crystal  symmetry  system  functional  percent 4-phonon contribution to τ⁻¹ of heat-carrying phonons
Te2Pd3Cl4O12  C2/m  at T = 300 K  ML-r2SCAN+rVV10  16.7
Ba3Al12Se20  Pmn21  at 300 K  ML-r2SCAN+rVV10  13.2